Estimated by a model fitted to DFT

1. cubic LaSe(100)/orthorhombic Pd7Se4(010) interface: ML-r2SCAN+rVV10 separation work 2.3 J/m²
2. MAX-phase Ti2GaN(0001)/cubic Si(111) interface: ML-r2SCAN+rVV10 (remark: this method failed a lab check: work of separation) separation work 4.1 J/m²
3. cubic Rb2Se(110)/tetragonal ZnF2(100) interface: ML-r2SCAN+rVV10 separation work 0.8 J/m²
4. orthorhombic YF3(010)/cubic SrTiO3(110) interface: ML-r2SCAN+rVV10 separation work 1.4 J/m²
5. orthorhombic Cr3C2(001)/cubic Fe(110) interface: ML-r2SCAN+rVV10 separation work 5 J/m²
6. hexagonal YCu5(0001)/tetragonal Ta2Se(001) interface: ML-r2SCAN+rVV10 separation work 1.2 J/m²
7. cubic LaZn(110)/triclinic Mg2V2O7(001) interface: ML-r2SCAN+rVV10 (remark: this method failed a lab check: work of separation) separation work 1.7 J/m²
8. orthorhombic Ag3PS4(100)/cubic CaSe(100) interface: ML-r2SCAN+rVV10 separation work 0.6 J/m²
9. hexagonal Nd(0001)/tetragonal HgCdTe2(100) [zincblende (110)] interface: ML-r2SCAN+rVV10 (remark: this method failed a lab check: work of separation) separation work 1.8 J/m²
10. delafossite PtCoO2(0001)/tetragonal Ba3SiO5(112) interface: ML-r2SCAN+rVV10 (remark: this method failed a lab check: work of separation) separation work 1.2 J/m²
11. Cmcm ScGe2(010) on Fm-3m Ni(111): ML-r2SCAN+rVV10 separation work 3.7 J/m²
12. Tl(0001) on GeO2(110) (rutile structure): ML-r2SCAN+rVV10 (remark: this method failed a lab check: a work of adhesion's change between two substrates) ideal work of separation (W_sep) 0.7 J/m²
13. R-3m BaTiF6(01-12) on R-3m LaSb5O12(10-14): ML-r2SCAN+rVV10 separation work 0.6 J/m²
14. Pm-3m BaNbO3(111) on Fd-3m Ge(110): ML-r2SCAN+rVV10 (remark: this method failed a lab check: work of separation) separation work 2.7 J/m²
15. face-centered cubic Ni(111)/α-Co2Si(101) interface: ML-r2SCAN+rVV10 separation work 4.6 J/m²
16. B2 LiTl(110)/CaF2-type NiSi2(110) interface: ML-r2SCAN+rVV10 separation work 1.3 J/m²
17. L12 ScRh3(111)/bcc Cr(100) interface: ML-r2SCAN+rVV10 separation work 3.9 J/m²
18. tetragonal InBi(001)/orthorhombic perovskite SrRuO3(010) interface: ML-r2SCAN+rVV10 separation work 0.8 J/m²
19. P63/mmc Sr(10-11) on P-62m SrAs(10-10): ML-r2SCAN+rVV10 (remark: this method failed a lab check: work of separation) separation work 1.1 J/m²
20. TiAl3-type NbGa3(001)/cubic HoTl(110) interface: ML-r2SCAN+rVV10 separation work 2.4 J/m²
21. Fm-3m Ir(100) on P63/mmc Na3Sb(10-10): ML-r2SCAN+rVV10 (remark: this method failed a lab check: work of separation) separation work 1.8 J/m²
22. rhombohedral Y6WO12(10-11)/rhombohedral RbLuSe2(0001) interface: ML-r2SCAN+rVV10 separation work 0.5 J/m²
23. cubic AuZn(110)/tetragonal WSi2(110) interface: ML-r2SCAN+rVV10 separation work 2.7 J/m²
24. orthorhombic Ta3S2(010)/orthorhombic Pd3S(001) interface: ML-r2SCAN+rVV10 separation work 1.5 J/m²